Calculated results with some random noise added

wurtzite AlN, Zn on the Al site paired with a missing N atom; approximate HSE06; binding energy for all-neutral constituents 4.5 eV
crystalline InGaZnO4, with Ga and Zn ordered in rows, vacancy on the In sublattice adjacent to the O monovacancy; approximate HSE06; binding energy for v_In(-3) + v_O(+2) → v_In–v_O(-1) 2.47 eV
YOF, interstitial Mn in the +3 charge state, rhombohedral, unpaired electrons: 4; approximate HSE06 (remark: r2SCAN's barrier changed by +0.32 eV from the smaller supercell to the larger, so it may not be converged in the cell's size; In r2SCAN a form with the displaced host atom further from the guest, or the host further rearranged, lies up to 0.4 eV below the lowest compact form; In r2SCAN the search met a form with two or more host atoms on other elements' sites, 2.9 eV under the path's top; The r2SCAN search in 96 sites also met a path whose top is at only about 2.0 eV; The lowest form's or the saddle's largest moves, in the smaller cell and then in HSE06, add up to over 0.8 Å, so HSE06's value is less sure); energy barrier for diffusion (excluding formation) (within the (0 0 1) plane) 2.97 eV
zinc-blende GaAs, complex of the H interstitial and the Zn-on-Ga substitution at nearest-neighbour separation; approximate HSE06 (remark: at or just beyond a band edge in HSE06); location of ε(0/-2) above the valence band edge 1.27 eV
β-Si3N4, H at an interstitial site and one Ti atom in place of a host Si atom side by side; approximate HSE06; fixed-charge binding energy (q = 0) 1.17 eV
wurtzite GaN (P63mc), As on the N site next to Cd at a Ga site; approximate HSE06 (remark: As_N–Cd_Ga can rearrange into a lower defect); neutral complex dissociation energy 0.58 eV
β-Ga2O3, S on O's site next to a vacancy of Ga; approximate HSE06 (remark: S_O–v_Ga(+3) can rearrange into a lower defect; S_O–v_Ga can rearrange into a lower defect); transition level below conduction band (+3/0) 1.1 eV
HfZrO4 (Pc), first-neighbour pair formed by the O vacancy and a single Y atom replacing Zr, an ordered alloy; approximate HSE06; 0/-1 level, VBM-referenced 4.41 eV
theta-Al2O3, Hf_Al-Si_Al pair; approximate HSE06; energy of the +2/0 transition above the valence band top 5.32 eV
2H-WSe2, chlorine on the selenium site; approximate HSE06 (remark: at or just beyond a band edge in HSE06); charge transition level (0/-1) below the conduction band minimum -0.58 eV
wurtzite ZnO, nearest-neighbour pair of the Li_Zn substitutional defect and Al occupying one Zn site; approximate HSE06 (remark: a level of Li_Zn(0) may be missing; Li_Zn probably holds its hole too weakly here); binding energy (Fermi level at the valence band's top) 0.33 eV
α-Ge, As_Ge-V_Ge complex; approximate HSE06; transition level above valence band (0/-1) -0.43 eV
CuAu-I ordered InGaAs2 (P-4m2), single S atom replacing As paired with the V_Ga defect at nearest-neighbour distance, an ordered alloy; approximate HSE06 (remark: v_Ga can rearrange into a lower defect); Fermi-level-dependent binding energy at mid-gap 1.19 eV
diamond cubic Si, first-neighbour pair formed by C on the Si sublattice and one Sb atom in place of a host Si atom; approximate HSE06; binding energy at E_F = mid-gap -0.09 eV
rhombohedral LaAlO3, Ca on La's site next to a vacancy of Al; approximate HSE06; fixed-charge binding energy (q = -4) -0.54 eV
hexagonal La2O3, N_O-V_La complex; approximate HSE06 (remark: the host may rearrange around N_O–v_La(0)); ε(+1/0) referenced to the valence band edge 2.67 eV
monoclinic HfO2 (P21/c), substitutional Mg on the Hf site adjacent to a single N atom replacing O; approximate HSE06; transition level below conduction band (+2/+1) 4.2 eV
4H-silicon carbide (P6<sub>3</sub>mc, No. 186), complex formed by substitutional vanadium on the Si site and a vacancy on the Si sublattice; approximate hybrid DFT (HSE06) (remark: vanadium_Si–v_Si(+1) can rearrange into a lower defect; vanadium_Si–v_Si(0) can rearrange into a lower defect; vanadium_Si–v_Si can rearrange into a lower defect); transition level below conduction band (+1/0) 2.45 eV
C (Fd-3m), Si substituting for C beside an Al atom occupying a C site; approximate HSE06; ε(+1/0) − E_V 2.53 eV
cubic BN, Be on B's site next to a vacancy of N; approximate HSE06; +1/0 level below the conduction band minimum 4.41 eV
litharge-type SnO, Na on Sn's site next to Na on Sn's site; approximate HSE06; binding energy, neutral complex from neutral partners -0.01 eV
zinc-blende ZnSe, In on Zn's site next to a vacancy of Zn; approximate HSE06; binding energy of the pair in charge state 0 0.93 eV
rock-salt MgO, F_O-V_Mg complex; approximate HSE06; ε(+1/0) measured down from the conduction band edge 6.68 eV
ZrO2 (P21/c), migration of interstitial gallium, monoclinic, charge +1; approximate HSE06; migration barrier (along [1 0 1]) 2.84 eV